These calculated values have been blurred a little, so none is exact.

The short answer is that the approximate r2SCAN with HSE06 band edges hole Schottky barrier for the CuAl–ZnO(10-10) interface (remark: this method failed its lab check) is about 2.7 eV.
Property: hole Schottky barrier; system: ZrSe3 monolayer on a Pt(110) electrode (remark: the sheet didn't stay whole; this method failed a lab check: a barrier's change between two contacts, against spectra); approximate r2SCAN+rVV10 with HSE06 band edges value: about 0.64 eV.
The hole Schottky barrier that approximate r2SCAN with HSE06 band edges assigns to the TiNi2Ga–SiGe(001) interface (remark: this method failed its lab check) is 0.97 eV.
Approximate r2SCAN+rVV10 with HSE06 band edges puts the hole Schottky barrier for a PtSi(011)/Al5C3N(0001) stack (remark: this method failed a lab check: a barrier's change between two metals on one substrate) at 1.84 eV.
Applied to Pt3Sn on InP(001) (remark: this method failed its lab check), approximate r2SCAN with HSE06 band edges gives the hole Schottky barrier as about 1.1 eV.
The approximate r2SCAN with HSE06 band edges hole Schottky barrier for CuGa2 on β-Ga2O3(100) (remark: this method failed its lab check) is about 3.8 eV.
